Estimates for ideal, clean interfaces

| crystal | theory | remark | work per unit area to separate the interface into two free surfaces [J m⁻²] |
|---|---|---|---|
| cubic HfRu(110)/orthorhombic Pd2B(110) | ML-estimated r2SCAN+rVV10 | - | 3.6 |
| trigonal barium antimonate (10-11)/rhombohedral zinc metatitanate (10-14) | ML-estimated r2SCAN+rVV10 | - | 1.2 |
| orthorhombic perovskite SrNbO3(010)/cubic indium phosphide (100) | ML-estimated r2SCAN+rVV10 | this method failed a lab check: work of separation | 1.7 |
| tetragonal Zr9S2(001)/tetragonal pentamolybdenum trisilicide (100) | ML-estimated r2SCAN+rVV10 | - | 4.1 |
| orthorhombic hafnium disilicide (010)/tetragonal tin dioxide (100) | ML-estimated r2SCAN+rVV10 | this method failed a lab check: work of separation | 3.4 |
| rhombohedral Ba2NF(01-12)/tetragonal thallium indium diselenide (100) | ML-estimated r2SCAN+rVV10 | - | 0.4 |
| cubic thorium mononitride (100)/orthorhombic strontium zirconate (010) | ML-estimated r2SCAN+rVV10 | this method failed a lab check: work of separation | 1.6 |
| Pm-3n V3Ge(110) on F-43m CdTe(110) | ML-estimated r2SCAN+rVV10 | this method failed a lab check: work of separation | 2.3 |